Estimated by a model fitted to DFT

ML-r²SCAN+rVV10 predicts that rhombohedral RbLuS₂(0001) deposited on cubic BeS(111)B has a work of interfacial separation of 0.3 J/m².